Please note that all values here are machine-learned estimates of the indicated method's results, not actual calculations or measurements. Some random noise has been added.

The surrogate HSE06 value of the pair dissociation energy (energy needed to split the neutral pair into isolated neutral defects) for the Pd-on-Ge substitution next to the Ca_Si substitutional defect in SiGe, ordered as zinc blende (the real alloy is random) is about 1.8 eV.
For the Li-on-Si substitution and a single Bi atom replacing Si on neighbouring sites in SiGe, the surrogate HSE06 binding energy (drop in energy from two distant neutral defects to one neutral pair) is 1.57 eV.
The table lists the surrogate HSE06 interstitial detachment energy (cost of moving the added interstitial far from the cluster, all species neutral) for the dopant-decorated vacancy N2V in silicon after capturing interstitial Ag as about 3.9 eV.
The interstitial-to-cluster binding energy that surrogate HSE06 assigns to B at an interstitial site held at the S3V complex in germanium (remark: all defects neutral) is 1.93 eV.
Going by surrogate HSE06, the pair binding energy for one Na atom in place of a host Si atom and one Ru atom in an interstitial position side by side in SiGe (F-43m) (remark: all defects neutral) should be 2.3 eV.
For a system consisting of the first-neighbour pair formed by an extra Zn atom between lattice sites and Y on the Si sublattice in silicon, the surrogate HSE06 defect-pair binding energy (all species neutral, positive for attraction) is about 2.3 eV.
We consider Al at an interstitial site held at a cluster of two C substituted next to a vacancy in germanium, for which the surrogate HSE06 neutral-interstitial binding energy is 6.4 eV.
Surrogate HSE06 trapping energy (energy released when the neutral cluster binds one more neutral interstitial) for the complex formed when interstitial F joins a vacancy with three As on neighbouring lattice sites in germanium: 1.6 eV.
When Ge with F on a host lattice site sitting right next to the O_Ge substitutional defect is treated with surrogate HSE06, the binding energy (neutral pair relative to its separate neutral parts, positive if bound) is 1.95 eV.
In the surrogate HSE06 description of the complex formed when the Zr interstitial joins the vacancy-dopant cluster Ga4V in Si (remark: all defects neutral), the binding energy of the added interstitial is 1.6 eV.
The surrogate HSE06 data give the pairwise binding energy for a pair of adjacent defects in silicon comprising Br substituting for Si and Mo substituting for Si (remark: all defects neutral) as 2.1 eV.
In the case of the S-on-Si substitution as a nearest neighbour of a single N interstitial in Si, the neutral binding energy (referenced to the two isolated neutral defects, positive if pairing is favoured) from surrogate HSE06 is 1.2 eV.
Method: surrogate HSE06; property: binding energy (cost of moving the two defects far apart, all species neutral); structure: Sb on a host lattice site with substitutional Cu as its nearest neighbour in silicon; value: 1.9 eV.
Density functional theory with surrogate HSE06 puts the binding energy of the added interstitial for Cr at an interstitial site held at the dopant-decorated vacancy Mg2V in Ge (remark: all defects neutral) at 1.8 eV.
Based on surrogate HSE06, the neutral complex binding energy for the Sc-on-Si substitution immediately neighbouring Sn occupying one Si site in silicon is estimated at 0.7 eV.
System: a complex of substitutional Au on the Si site and Cu substituting for Ge at nearest-neighbour separation in SiGe, ordered as zinc blende (the real alloy is random); functional: surrogate HSE06; binding energy (energy released when two neutral defects form a neutral pair): about 0.9 eV.
For a monovacancy with three As substituted in its first shell in Si, we find the surrogate HSE06 vacancy-dopant cluster binding energy (amount by which the neutral cluster lies below all its isolated neutral parts) to be 5.2 eV.
